Estimates for ideal, clean interfaces

Calculations on P213 CoSi(100) on Im-3m Mo(110) with ML-estimated r2SCAN+rVV10 yield a work of separation of 4.5 J m-2.
Calculations on P6/mmm LaZn5(10-10) on I4/mmm Ba2SnO4(001) with ML-estimated r2SCAN+rVV10 (remark: this method failed a lab check: work of separation) yield a work of separation of 1.2 J m-2.